Within ML-r2SCAN, tetragonal Y5Zr4 (I4/mmm) is found to have an estimated band gap of 0.0 eV.
Within ML-r2SCAN, orthorhombic BaPt2Zn4 (Pnma) is found to have an estimated band gap of 0.0 eV.